Surrogate-model predictions

Cc BiScO3(010) on Pnma LaInO3(100)
functional: estimated r2SCAN+rVV10
ideal work of separation: 2.08 J/m²

orthorhombic Ni2Ge(100) with a cubic Pd(110) overlayer
functional: estimated r2SCAN+rVV10
ideal work of separation: 3.97 J/m²

cubic Na(111) with a hexagonal Ti3SiC2(0001) overlayer
functional: estimated r2SCAN+rVV10
ideal work of separation: 1.38 J/m²

orthorhombic GdGaO3(110) with a monoclinic ZrSe3(001) overlayer
functional: estimated r2SCAN+rVV10
ideal work of separation: 0.57 J/m²

I4/mcm Pt3Ge(211) on Pbca PdSe2(001)
functional: estimated r2SCAN+rVV10
remark: this method failed a lab check: work of separation
ideal work of separation: 1.27 J/m²

orthorhombic BeO2H2(001) with a trigonal MgBr2(0001) overlayer
functional: estimated r2SCAN+rVV10
ideal work of separation: 0.18 J/m²

Cmce Ba2PdF6(100) on F-43m TiPtGe(100)
functional: estimated r2SCAN+rVV10
ideal work of separation: 1.85 J/m²

hexagonal YbSi2(11-20) with a cubic ScSb(100) overlayer
functional: estimated r2SCAN+rVV10
ideal work of separation: 1.08 J/m²

P63/m Nb3S4(10-10) on F-43m CuBr(110)
functional: estimated r2SCAN+rVV10
remark: this method failed a lab check: work of separation
ideal work of separation: 0.98 J/m²

Fm-3m Li2Se(110) on P42/mnm MgSb2O6(001)
functional: estimated r2SCAN+rVV10
ideal work of separation: 1.45 J/m²

tetragonal Na2HgO2(001) with a hexagonal WN(0001) overlayer
functional: estimated r2SCAN+rVV10
remark: this method failed a lab check: work of separation
ideal work of separation: 1.02 J/m²

orthorhombic Bi2TeO6(010) with a cubic NaCl(110) overlayer
functional: estimated r2SCAN+rVV10
ideal work of separation: 0.69 J/m²

cubic SrZrO3(110) with an orthorhombic LaYO3(001) overlayer
functional: estimated r2SCAN+rVV10
ideal work of separation: 2.74 J/m²

P-3m1 HfSe2(0001) on R-3 YI3(0001)
functional: estimated r2SCAN+rVV10
ideal work of separation: 0.2 J/m²

cubic Pd16S7(110) with an orthorhombic Cu2SnTe3(121) overlayer
functional: estimated r2SCAN+rVV10
ideal work of separation: 1.79 J/m²

P63mc InN(10-10) on I41/amd ZrSiO4(100)
functional: estimated r2SCAN+rVV10
ideal work of separation: 0.93 J/m²